Neural-network predictions for possibly hypothetical materials.

When the S_Se + Se_S antisite pair in ordered GeSe0.5S1.5 (P-6m2) (charge: 0) is calculated with ML-r²SCAN+rVV10, the total energy change on exchanging the positions of two nearby atoms is -0.09 eV. We ran ML-r²SCAN on manganous pyrophosphate (P2_1/c) and found that its shear elastic modulus is 47.5 GPa. We ran ML-r²SCAN+rVV10 with HSE06 band edges on a Sn(101) contact to 1L GeS (remark: this method failed a lab check) and found that its n-type barrier height is 1.02 eV. When cupric chromate (Pnma) is calculated with ML-HSE06, the optical permittivity ε_opt is 4.54. When a TiTe2 contact to 1L SnO is calculated with ML-r²SCAN+rVV10, the unrelaxed interfacial cleavage energy is 0.22 J m⁻². When the MgZnO (25% Mg)/AlN interface on Al0.1875Ga0.8125N(0001) is calculated with ML-HSE06 + SOC (remark: this method failed a lab check), the valence band offset (Mg0.25Zn0.75O relative to AlN) is 0.48 eV. We ran ML-r²SCAN on amorphous AlSiLiOx (Al:Si:Li = 54:35:11) (remark: a learned potential made the glass) and found that its low-frequency dielectric constant is 6.49. When Cr3Ge on InGaP2(001) is calculated with ML-r²SCAN, the γ_int is 1.32 J m⁻². When Mo in dilute solid solution in elemental antimony (Fm-3m) is calculated with ML-r²SCAN, the ΔH_sol (elemental solute reference) is 1.61 eV. When Li5Ag2H9 (I4/mcm) is calculated with ML-r²SCAN, the electron effective mass is 0.44 m₀. We ran ML-r²SCAN on Ta5Zr3N3 (Cmcm) and found that its formation energy is -1.01 eV/atom. We ran ML-r²SCAN with HSE06 band edges on Pt on Mg's site in Sr3MgPtO6 (R-3c) (remark: further charges may be stable) and found that its acceptor ionization energy (0/-1) is 3.42 eV. When two-layer NbNi2S3 is calculated with ML-r²SCAN+rVV10 (remark: this method failed a lab check), the W_sep is 0.359 J m⁻². When a (10-11)-oriented Fe2RuO6 surface (P-31m) is calculated with ML-r²SCAN, the surface energy σ is 0.90 J m⁻². When CaMgAl3Ag7 (R3m) is calculated with ML-r²SCAN, the estimated VBM–CBM gap is 0.00 eV. We ran ML-r²SCAN on MgCr4Rh5W3 (I4/mmm) and found that its bulk elastic modulus is 198 GPa.